Machine-learning estimates for real and hypothetical materials:

crystal & space group & system & functional & defect formation enthalpy ΔH$_{f}$ [eV] \\
\hline
Tl$_{4}$ZnP$_{4}$S$_{13}$ & Immm, No. 71 & $\mathrm{V_{Tl}}$[0] defect, Tl-rich & ML-r2SCAN meta-GGA & 2.07 \\
Li2Gd3GeIO11 & R-3 & neutral Li vacancy, Li-rich & ML-r2SCAN meta-GGA & 5.16 \\
Cr$_{2}$GeO$_{5}$ & Cc, No. 9 & $\mathrm{V_{Ge}}$[0] defect, Ge-rich & ML-r2SCAN meta-GGA & 6.30 \\
Y$_{7}$TiNb$_{8}$O$_{32}$ & C2, No. 5 & $\mathrm{V_{Nb}}$[0] defect, Nb-rich & ML-r2SCAN meta-GGA & 5.46 \\
LaErO3 & P3m1 & neutral La vacancy, La-rich & ML-r2SCAN meta-GGA & 12.83 \\
BiCu4O4 & P4/nmm & neutral Bi vacancy, Bi-rich & ML-r2SCAN meta-GGA & 1.82 \\
BeHf(AsO$_{4}$)$_{2}$ & I$\bar{4}$, No. 82 & $\mathrm{V_{O}}$[0] defect, O-rich & ML-HSE06 hybrid DFT & 2.39 \\
Rb$_{4}$SiO$_{4}$ & P4$_{2}$/n, No. 86 & $\mathrm{V_{O}}$[0] defect, O-rich & ML-r2SCAN meta-GGA & 5.62 \\
NaBaB$_{5}$O$_{9}$ & P2$_{1}$/c, No. 14 & $\mathrm{V_{O}}$[0] defect, O-rich & ML-r2SCAN meta-GGA & 5.91 \\
Li$_{6}$Ca$_{2}$SnS$_{6}$ & R$\bar{3}$, No. 148 & $\mathrm{V_{S}}$[0] defect, S-rich & ML-r2SCAN+rVV10 & 4.48 \\
Fe$_{7}$Pd$_{3}$ & Pmm2, No. 25 & $\mathrm{V_{Fe}}$[0] defect, Fe-rich & ML-r2SCAN meta-GGA & 1.15 \\
Zr$_{9}$Pd$_{2}$N$_{4}$ & P$\bar{3}$c1, No. 165 & $\mathrm{V_{N}}$[0] defect, N-rich & ML-r2SCAN meta-GGA & 4.00 \\
Ca$_{2}$YbO$_{3}$ & P$\bar{3}$m1, No. 164 & $\mathrm{V_{O}}$[0] defect, O-rich & ML-r2SCAN meta-GGA & 6.95 \\
LiRb3O2 & Ibam & neutral O vacancy, O-rich & ML-r2SCAN meta-GGA & 4.60 \\
Ba$_{4}$PdZn$_{3}$ & Pmm2, No. 25 & $\mathrm{V_{Zn}}$[0] defect, Zn-rich & ML-r2SCAN meta-GGA & 0.44 \\
LuNiC$_{2}$ & P4/nmm, No. 129 & $\mathrm{V_{Lu}}$[0] defect, Lu-rich & ML-r2SCAN meta-GGA & 3.93 \\
Sc$_{6}$CrO$_{12}$ & I$\bar{4}$, No. 82 & $\mathrm{V_{O}}$[0] defect, O-rich & ML-r2SCAN meta-GGA & 1.46 \\
AsS$_{2}$ & P2$_{1}$, No. 4 & $\mathrm{V_{S}}$[0] defect, S-rich & ML-r2SCAN+rVV10 & 0.48 \\
MgCdS$_{2}$ & P$\bar{4}$m2, No. 115 & $\mathrm{V_{Mg}}$[0] defect, Mg-rich & ML-r2SCAN+rVV10 & 6.29 \\
ZrSnS$_{3}$ & Pnma, No. 62 & $\mathrm{V_{Sn}}$[0] defect, Sn-rich & ML-r2SCAN+rVV10 & 2.77 \\
ScHoTe$_{2}$ & R$\bar{3}$m, No. 166 & $\mathrm{V_{Ho}}$[0] defect, Ho-rich & ML-r2SCAN meta-GGA & 0.24 \\
Ca2AuAs & Cmcm & neutral Au vacancy, Au-rich & ML-r2SCAN+rVV10 & 0.98 \\
VCu8Sn2O10 & P21212 & neutral Cu vacancy, Cu-rich & ML-r2SCAN meta-GGA & 0.09 \\
Cs$_{2}$Se$_{3}$ & Cmc2$_{1}$, No. 36 & $\mathrm{V_{Cs}}$[0] defect, Cs-rich & ML-r2SCAN meta-GGA & 3.39 \\
SrTa$_{2}$O$_{6}$ & Pn$\bar{3}$m, No. 224 & $\mathrm{V_{Sr}}$[0] defect, Sr-rich & ML-r2SCAN meta-GGA & 10.02 \\
Zr11N12 & P-31m & neutral N vacancy, N-rich & ML-r2SCAN meta-GGA & 3.30 \\
CsBiZnTe$_{3}$ & Cmcm, No. 63 & $\mathrm{V_{Te}}$[0] defect, Te-rich & ML-r2SCAN+rVV10 & 1.79 \\
Ta$_{4}$Ga$_{2}$C & C2/m, No. 12 & $\mathrm{V_{C}}$[0] defect, C-rich & ML-r2SCAN meta-GGA & 2.46 \\
Nb$_{3}$O$_{2}$Cl$_{5}$ & Pnnm, No. 58 & $\mathrm{V_{O}}$[0] defect, O-rich & ML-r2SCAN meta-GGA & 5.45 \\
K$_{2}$H$_{2}$P$_{2}$O$_{6}$·H$_{2}$O & P2$_{1}$/c, No. 14 & $\mathrm{V_{H}}$[0] defect, H-rich & ML-r2SCAN meta-GGA & 2.84 \\
Ba$_{7}$Ir$_{12}$Si$_{12}$ & R$\bar{3}$m, No. 166 & $\mathrm{V_{Ir}}$[0] defect, Ir-rich & ML-r2SCAN meta-GGA & 1.37 \\
ScHf$_{2}$Rh & Immm, No. 71 & $\mathrm{V_{Rh}}$[0] defect, Rh-rich & ML-r2SCAN meta-GGA & 3.29 \\